amorphous zirconium tellurium oxide (Zr0.82Te0.18O2); ML-r2SCAN+rVV10 (remark: a learned potential made the glass); ΔE_f -3.18 eV atom⁻¹
Ba6SbP3 (space group P2_1/m), (010) slab; ML-r²SCAN; ionization potential (IP) 2.54 eV
a-Ge–As–Te–Se (9 at.% Ge, 44 at.% As, 13 at.% Te and 34 at.% Se); an ML model of a learned potential; ρ 4.50 g/cm3
VNi/a-Al2O3; ML-r²SCAN (remark: a learned potential made the glass; this method failed a lab check); effective work function 4.19 eV
a-Ga–As–S (32 at.% Ga, 21 at.% As and 47 at.% S); ML-r2SCAN+rVV10 (remark: a learned potential made the glass); ΔE_f -0.47 eV atom⁻¹
Dy3MgGa9As4 (space group P-3m1); ML-r²SCAN; resistivity ρ at 300 K 44.4 μΩ cm
RhIrO3F (space group I-4); ML-r²SCAN; modulus of elasticity in shear 64 GPa
NdKGeS4 (space group P2_1), (001) slab; ML-r²SCAN (remark: 4f levels left out); ionization potential (IP) 4.59 eV